* amorphous Si78Al13Ni9 oxide: ML-DFT-r2SCAN (remark: a learned potential made the glass) ΔE_f -2.87 eV/atom